At the ML-r²SCAN level, Mg1 Se4 Sm2 (Fd-3m) shows an electron band mass of 0.4 mₑ.
At the ML-HSE06 with spin–orbit coupling level, InAs/GaAs on InP(110) (remark: this method failed a lab check) shows a valence band offset ΔE<sub>v</sub> (positive if lower in GaAs) of 0.1 eV.
At the ML-r2SCAN+rVV10 level, CrInSe<sub>3</sub> (Cmc2<sub>1</sub>, #36) shows a bulk modulus K of 38 GPa.
According to ML-r²SCAN, U<sub>2</sub>ScHfY<sub>2</sub>C<sub>6</sub> (Cm, #8) has a bulk modulus K of 160 GPa.
According to ML-r2SCAN with HSE06 band edges, Sc on Ba's site in Ba3MgSb2O9 (P63/mmc) (in the growth that favours it most) (remark: further charges may be stable) has a defect formation energy at mid-gap of 2.0 eV.
According to ML-r²SCAN, the (11-22) surface of MoAs (molybdenum monoarsenide) (P-6m2, #187) has a F adsorption energy (r2SCAN) of -1.4 eV.
At the ML-r2SCAN and r2SCAN+rVV10 level, AlLaBaSe<sub>4</sub> (P2<sub>1</sub>/m, #11) shows a static dielectric constant of 16.
At the ML-HSE06 on a learned potential's paths level, interstitial Sr (Sr<sub>i</sub>) diffusion in Zr<sub>2</sub>Sr<sub>3</sub>O<sub>7</sub> (I4/mmm, #139) (ion charge: 2, path: the easiest) shows an activation energy for migration of 1.0 eV.
According to ML-r²SCAN, Rh<sub>4</sub>Pd<sub>4</sub>Al<sub>15</sub>Ba<sub>2</sub> (I4/mmm, #139) has a bulk modulus K of 83 GPa.
At the ML-r2SCAN with HSE06's shift level, amorphous 79.3SnO<sub>2</sub>–18.3Al<sub>2</sub>O<sub>3</sub>–2.4ZnO (mol%) (remark: a learned potential made the glass; this method failed a lab check) shows a predicted band gap energy by the Tauc method of 2.7 eV.
At the ML-r2SCAN+rVV10 level, defect chalcopyrite ZnIn<sub>2</sub>Te<sub>4</sub>(100) covered by D88 Ti<sub>5</sub>Si<sub>3</sub>(10-11) (remark: this method failed a lab check) shows a work of separation of 1.8 J/m^2.
At the ML-r2SCAN+rVV10 level, Fe(110) bonded to tetragonal zirconia-type HfO<sub>2</sub>(101) (remark: this method failed a lab check) shows a work of separation of 1.7 J/m^2.
At the ML-r²SCAN level, the (100) surface of Nd3Rh3Si (C2/m) shows an E<sub>vac</sub> − E<sub>F</sub> of 2.8 eV.
At the ML-r²SCAN level, the (1 0 0) surface of Zr<sub>3</sub>Y<sub>5</sub> (Pmmn, #59) shows an E<sub>vac</sub> − E<sub>F</sub> of 3.0 eV.
According to ML-r2SCAN+rVV10, I4/mcm Ta2Ni(101) on Cmcm ScGe2(021) (remark: this method failed a lab check) has a work of separation of 3.9 J/m^2.
According to ML-r2SCAN+rVV10, C<sub>5</sub>F<sub>5</sub>N<sub>9</sub>O<sub>6</sub> (P-1, #2) has an effective hole mass of 14 mₑ.
According to ML-HSE, MgLu<sub>2</sub>Se<sub>4</sub> (Pnma, #62) has a predicted band gap E<sub>g</sub> of 2.8 eV.
At the ML-r2SCAN+D4 level, Cs<sub>3</sub>BS<sub>3</sub> (R-3c, #167) shows a modulus of rigidity (G) of 6 GPa.
According to ML-r²SCAN, the CuAl<sub>2</sub>/Si(111) interface has an interfacial energy per unit area (γ<sub>int</sub>) of 0.9 J/m^2.
According to ML-HSE06 with spin–orbit coupling, the ZnS<sub>0.3125</sub>Se<sub>0.6875</sub>/ZnSe interface on a (110) GaSb substrate (remark: this method failed a lab check) has a valence band offset ΔE<sub>v</sub> (positive if lower in ZnSe) of 0.0 eV.
At the ML-r²SCAN level, W3Se2S4 (Cm) shows an electron band mass of 0.6 mₑ.
At the ML-HSE06 with spin–orbit coupling level, the Si<sub>0.6875</sub>Ge<sub>0.21875</sub>Sn<sub>0.09375</sub>/Si<sub>0.0625</sub>Ge<sub>0.90625</sub>Sn<sub>0.03125</sub> interface on a (001) GaAs substrate (remark: this method failed a lab check) shows a conduction band offset ΔE<sub>c</sub> (positive if lower in Si<sub>0.6875</sub>Ge<sub>0.21875</sub>Sn<sub>0.09375</sub>) of 0.3 eV.
At the ML-r2SCAN+rVV10 level, Ni(111) on Pd2Si(11−21) (Fe2P structure) (remark: this method failed a lab check) shows a work of separation of 3.6 J/m^2.
At the ML-r2SCAN+rVV10 with HSE06 band edges level, a Sb-site vacancy in PtBi<sub>24</sub>Sb<sub>7</sub>S<sub>48</sub> (P1, #1) (growth conditions most conducive to defect formation) (remark: further charges may be stable) shows a defect formation energy at mid-gap of 0.8 eV.
According to ML-r2SCAN+rVV10, amorphous 83.7SiO<sub>2</sub>–12.8Na<sub>2</sub>O–3.5B<sub>2</sub>O<sub>3</sub> (mol%) (remark: a learned potential made the glass) has a formation energy per atom of -2.8 eV per atom.
At the ML-r²SCAN level, GaMnCuS<sub>3</sub> (I-42d, #122) shows an effective hole mass of 2.1 mₑ.
At the ML-r²SCAN level, HfFeSe<sub>4</sub> (P-6m2, #187) shows a bulk modulus K of 26 GPa.
According to ML-r²SCAN, the (105) surface of Sc2Cu (I4/mmm) has an E<sub>vac</sub> − E<sub>F</sub> of 3.4 eV.
At the ML-r2SCAN+U level, ULi<sub>2</sub>I<sub>6</sub> (C2/m, #12) (remark: without LO-TO splitting) shows a highest optical phonon frequency at Γ of 232 cm-1.
According to ML-r²SCAN, the (110) surface of Cs2Sn2WSe2N4 (Pa-3) has an E<sub>surf</sub> of 0.4 J/m^2.
At the ML-r2SCAN+rVV10 with HSE06 band edges level, cubic V<sub>3</sub>Sn(100) deposited on cubic HfO<sub>2</sub>(110) (remark: this method failed a lab check) shows an n-type SBH of 1.2 eV.
According to ML-r²SCAN, Si<sub>2</sub>Ge<sub>15</sub>Ru<sub>3</sub> (Pmmn, #59) (at 300 kelvin) has a lattice thermal conductivity κ<sub>pure</sub> of isotopically pure material of 14 W m-1 K-1.